Estimated by a model fitted to DFT

cubic NdTe (100) on a tetragonal ZrS (001) substrate; surrogate r2SCAN+rVV10; work of separation: 0.76 J/m²
Pbam Pb3O4(110) on R-3m Th3N4(0001); surrogate r2SCAN+rVV10; work of separation: 1.07 J/m²
I4/mcm TiSb2(112) on R-3m Cs2O(0001); surrogate r2SCAN+rVV10 (remark: this method failed a lab check: work of separation); work of separation: 0.5 J/m²
Co(0001) on HfO2(110) (polar orthorhombic hafnia structure); surrogate r2SCAN+rVV10 (remark: this method failed a lab check: a work of adhesion's change between two substrates); work of separation: 1.75 J/m²
P21/c ZrO2(110) on R-3 MgPdF6(11-20); surrogate r2SCAN+rVV10; work of separation: 1.31 J/m²
monoclinic SrBiO3 (011) on a hexagonal Ba4Ta2O9 (0001) substrate; surrogate r2SCAN+rVV10; work of separation: 1.15 J/m²
Pm-3m Ni3Si(100) on Fm-3m LaN(100); surrogate r2SCAN+rVV10 (remark: this method failed a lab check: work of separation); work of separation: 2.35 J/m²
P63/mmc AuSn(10-11) on P4/mbm Ta3B2(110); surrogate r2SCAN+rVV10; work of separation: 3.14 J/m²
cubic Rh2P (110) on an orthorhombic Bi2S3 (100) substrate; surrogate r2SCAN+rVV10 (remark: this method failed a lab check: work of separation); work of separation: 1.09 J/m²
I41/amd TaBO4(110) on Pm-3m SrTiO3(100); surrogate r2SCAN+rVV10; work of separation: 1.43 J/m²
R-3c Ni3C(11-23) on Fm-3m HfN(100); surrogate r2SCAN+rVV10; work of separation: 3.19 J/m²
cubic ErSb (100) on a monoclinic CuAl (11-2) substrate; surrogate r2SCAN+rVV10; work of separation: 1.5 J/m²
cubic Pd (111) on a cubic BAs (110) substrate; surrogate r2SCAN+rVV10 (remark: this method failed a lab check: work of separation); work of separation: 2.94 J/m²
orthorhombic LaRh (010) on a cubic LuPd (110) substrate; surrogate r2SCAN+rVV10; work of separation: 1.81 J/m²
cubic ErAs (100) on a tetragonal BiOI (001) substrate; surrogate r2SCAN+rVV10 (remark: this method failed a lab check: work of separation); work of separation: 0.49 J/m²
hexagonal V2AlC (0001) on a tetragonal CoPt (001) substrate; surrogate r2SCAN+rVV10; work of separation: 5.5 J/m²
tetragonal CoSn2 (110) on a cubic Pd (111) substrate; surrogate r2SCAN+rVV10; work of separation: 3.08 J/m²
tetragonal CaGeN2 (110) on a rhombohedral GeSb2Te4 (0001) substrate; surrogate r2SCAN+rVV10; work of separation: 0.37 J/m²
rhombohedral Y6WO12 (10-11) on a tetragonal CuAlS2 (110) substrate; surrogate r2SCAN+rVV10; work of separation: 1.52 J/m²
hexagonal Ti2AlC (0001) on a hexagonal PrBr3 (11-20) substrate; surrogate r2SCAN+rVV10 (remark: this method failed a lab check: work of separation); work of separation: 1.27 J/m²
interface between La (111) and MgO (110); surrogate r2SCAN+rVV10 (remark: this method failed a lab check: a work of adhesion's change between two substrates); work of separation: 1.96 J/m²
I4/mmm TiAl3(001) on I4/m XeIF7(001); surrogate r2SCAN+rVV10 (remark: this method failed a lab check: work of separation); work of separation: 3.82 J/m²
rhombohedral InF3 (01-12) on an orthorhombic Au2O3 (010) substrate; surrogate r2SCAN+rVV10; work of separation: 1.08 J/m²
cubic GaAs (111)B on a hexagonal CaIn2P2 (0001) substrate; surrogate r2SCAN+rVV10; work of separation: 1.64 J/m²
cubic KF (100) on a cubic Si (110) substrate; surrogate r2SCAN+rVV10; work of separation: 0.48 J/m²
interface between Nb (110) and Mo-terminated Mo2B (001); surrogate r2SCAN+rVV10 (remark: this method has passed no lab check, and failed one on pairs that react); work of separation: 5.17 J/m²
interface between Cu3Au (111) and La2SiO5 (−101); surrogate r2SCAN+rVV10 (remark: this method failed a lab check: a work of adhesion's change between two substrates); work of separation: 0.95 J/m²
cubic ZrRh3 (100) on a cubic SrF2 (110) substrate; surrogate r2SCAN+rVV10 (remark: this method failed a lab check: work of separation); work of separation: 1.08 J/m²
cubic Si (110) on a cubic LiBr (110) substrate; surrogate r2SCAN+rVV10; work of separation: 0.57 J/m²
cubic Ge (100) on an orthorhombic Sr3P4 (100) substrate; surrogate r2SCAN+rVV10; work of separation: 1.46 J/m²
cubic RuAl (111) on a cubic TbZn (111) substrate; surrogate r2SCAN+rVV10; work of separation: 4.3 J/m²
rhombohedral Al4C3 (0001) on an orthorhombic SiSe2 (100) substrate; surrogate r2SCAN+rVV10; work of separation: 0.3 J/m²